{"compound": "BiSn3Co6Sr", "space_group": "P-6m2", "method": "ML-r2SCAN", "plasma frequency [eV]": 2.44}
{"compound": "Ag3PdZr3", "space_group": "Imm2", "method": "ML-r2SCAN", "plasma frequency [eV]": 3.13}
{"compound": "Ti3Sn3Se8S8", "space_group": "P-31m", "method": "ML-r2SCAN", "plasma frequency [eV]": 1.39}
{"compound": "Mn2TcTa3", "space_group": "P4/mmm", "method": "ML-r2SCAN", "plasma frequency [eV]": 4.08}
{"compound": "IrFe2Ge", "space_group": "F-43m", "method": "ML-r2SCAN", "plasma frequency [eV]": 5.33}
{"compound": "Cd2Au4Ce", "space_group": "I4/mmm", "method": "ML-r2SCAN", "plasma frequency [eV]": 4.16}
{"compound": "S3TaC", "space_group": "C2/m", "method": "ML-r2SCAN", "plasma frequency [eV]": 2.26}
{"compound": "K3Ca2RhO6", "space_group": "C2/m", "method": "ML-r2SCAN", "plasma frequency [eV]": 0.67}
{"compound": "Rh3HfCo2", "space_group": "P4/mmm", "method": "ML-r2SCAN", "plasma frequency [eV]": 4.30}
{"compound": "Zr6Si11", "space_group": "Amm2", "method": "ML-r2SCAN", "plasma frequency [eV]": 2.80}
{"compound": "BaAgAl", "space_group": "P21/c", "method": "ML-r2SCAN", "plasma frequency [eV]": 2.04}
{"compound": "Mg3Ta3Ge2CO18", "space_group": "C2/m", "method": "ML-r2SCAN+U", "plasma frequency [eV]": 0.63}
{"compound": "Ta4Mn5Fe25B10Mo6", "space_group": "P-62m", "method": "ML-r2SCAN", "plasma frequency [eV]": 1.70}
{"compound": "La4Hf4MgTiSi4Ir6", "space_group": "P-4m2", "method": "ML-r2SCAN", "plasma frequency [eV]": 2.53}
{"compound": "Sn2Pd5Rh", "space_group": "Pbam", "method": "ML-r2SCAN", "plasma frequency [eV]": 2.94}
{"compound": "SrRh4B4", "space_group": "Cmmm", "method": "ML-r2SCAN", "plasma frequency [eV]": 3.50}